compound & symmetry & system & functional & result \\
\hline
NbSe$_{2}$Si & P2$_{1}$/c & - & ML-HSE06+D3 & estimated energy gap 0.2 eV \\
Y15ZnPd12Ru2 & P4/mmm & - & ML-DFT-r2SCAN & estimated energy gap 0.0 eV \\
CuPt & P-3m1 & (01-12) surface & ML-DFT-r2SCAN & NH$_{3}$ adsorption energy (r2SCAN) -1.0 eV \\
Al9SbAs2O18 & R3 & - & ML-DFT-r2SCAN & bulk modulus B 117 GPa \\